Surrogate-model predictions

- zircon-type ZrSiO4(110) covered by orthorhombic Te2SO7(010): ML-estimated r2SCAN+rVV10 work of separation (WoS) 0.33 J m-2
- orthorhombic GeSe(100) covered by chalcopyrite-type CuPN2(101): ML-estimated r2SCAN+rVV10 work of separation (WoS) 0.97 J m-2
- I41/amd WB(001) on Pnma BaCu2S2(001): ML-estimated r2SCAN+rVV10 (remark: this method failed a lab check: work of separation) work of separation (WoS) 1.94 J m-2
- hexagonal Li3P(10-10) covered by pyrite-type PdAs2(111): ML-estimated r2SCAN+rVV10 (remark: this method failed a lab check: work of separation) work of separation (WoS) 1.37 J m-2
- orthorhombic AuSn4(010) covered by cubic SrPd2(111): ML-estimated r2SCAN+rVV10 work of separation (WoS) 1.96 J m-2
- P63/mmc Nd(0001) on Pnma IrSi(101): ML-estimated r2SCAN+rVV10 work of separation (WoS) 3.37 J m-2
- Pnnm CaBr2(010) on I-42m Cu2HgSiTe4(001): ML-estimated r2SCAN+rVV10 work of separation (WoS) 0.26 J m-2
- cubic FeNi3(111) covered by cubic CoSi2(111): ML-estimated r2SCAN+rVV10 work of separation (WoS) 3.99 J m-2